Predictions of a model fitted to DFT (not first-principles results)

With ML-r2SCAN+rVV10 with HSE06 band edges, we obtain for monolayer SnSe on graphite (remark: this method failed a lab check) an n-SBH of 1.34 eV. With ML-r2SCAN+rVV10 with HSE06 band edges, we obtain for CdTe(110) [F-43m] on Y2O3(110) [Ia-3] a valence-band edge of CdTe above that of Y2O3 of 1.75 eV. Calculations on Hf7TeO16 (P2) with ML-HSE yield an estimated bandgap of 4.24 eV. With ML-r²SCAN, we obtain for the (010) surface of La13Mg3 (Amm2) an E_vac − EF of 3.00 eV. Calculations on HgAl2HfSe5 (P-3m1, No. 164) with ML-r²SCAN yield an incompressibility of 19.9 GPa. Calculations on Zn9Be2RbP9O34 (P1, No. 1) with ML-HSE06+D3 yield a formation energy from the elements of -2.23 eV atom⁻¹. Calculations on the Nb2CS2/single-layer HfSe2 junction with ML-r2SCAN+rVV10 with HSE06 band edges (remark: this method failed a lab check) yield an n-SBH of 0.88 eV. With ML-r²SCAN, we obtain for a film of BaCd on a-HfO2 (remark: a learned potential made the glass) a rigid work of separation of 2.11 J/m^2. Calculations on a film of crystalline NbN on a-HfO2 with ML-r²SCAN (remark: a learned potential made the glass; this method failed a lab check) yield an effective gate work function φm,eff of 3.64 eV. Calculations on amorphous Al72As17Nb11 oxynitride with 23% N with ML-r²SCAN (remark: a learned potential made the glass) yield a static relative permittivity of 11.1. With ML-r²SCAN, we obtain for GaNd3O6 (Cmc21, No. 36) (remark: without LO-TO splitting) a highest phonon wavenumber at q = 0 (without LO–TO splitting) of 646 cm⁻¹. Calculations on NbNiRuGa (P2/m) with ML-r²SCAN yield a formation energy from the elements of -0.38 eV atom⁻¹.